Approximate values from a learned model (not simulated directly).

Task: estimate the ML-r²SCAN with hybrid band edges result for the interface between a-N₀.₉Y₀.₁O₂.₄ and GaN (remark: a learned potential made the glass; this method failed a lab check).
Answer: conduction band offset (N₀.₉Y₀.₁O₂.₄ relative to GaN) 2.66 eV

Q: What does ML-r²SCAN with hybrid band edges give for the interface between a-Hf₂Nd₂O₇ and Si (remark: a learned potential made the glass; this method failed a lab check; 4f levels left out)?
A: The conduction band offset (Hf₂Nd₂O₇ relative to Si) is 1.73 eV.